Throughout this document, values are a machine-learned model's estimates of what the named functional would produce, not calculations or measurements. Some random noise has been added.

The entry for one As atom in place of a host Ge atom placed at the Pb (fcc)-on-Ge(001) interface (remark: an idealized interface) records the ML-DFT-r2SCAN interface segregation energy (lowest-energy interface site minus semiconductor bulk site) as about -1.1 eV.
Method: ML-DFT-r2SCAN; property: segregation energy (best interface site versus semiconductor bulk, negative values favour pile-up); structure: the B_i defect at the plane of contact between Ir and Si(001) (remark: an idealized interface); value: -3.75 eV.
With exchange and correlation described by ML-DFT-r2SCAN, the dopant segregation energy (best interface site relative to the semiconductor interior, negative if the interface is preferred) for the Mg (hcp)/SiGe(001) interface with an interstitial F atom (remark: an idealized interface) is about -2.69 eV.
Our ML-DFT-r2SCAN estimate of the interface segregation energy (lowest-energy interface site minus semiconductor bulk site) for Cu at an interstitial site at the junction of Fe3Si and SiGe(110) (remark: an idealized interface) is -2.3 eV.
Property: dopant segregation energy; system: substitutional Zn at the plane of contact between Cu (fcc) and Si(111) (remark: an idealized interface); ML-DFT-r2SCAN value: -2.56 eV.
Our ML-DFT-r2SCAN estimate of the segregation energy (best interface site versus semiconductor bulk, negative values favour pile-up) for P occupying one Si site at an interface site in the YPd3/Si(001) stack (remark: an idealized interface) is about -1.2 eV.
Method: ML-DFT-r2SCAN; property: interface segregation energy (referenced to the dopant inside the semiconductor, negative if the best interface site attracts it); structure: the W interstitial at the boundary between SiGe(001) and a film of YGe (remark: an idealized interface); value: -2.0 eV.
